These calculated values have been blurred a little, so none is exact

Calculations on diffusion of interstitial Ge in tetragonal SnO (neutral) with approximate r2SCAN yield a migration energy barrier Em parallel to the (0 0 1) plane of 0.45 eV.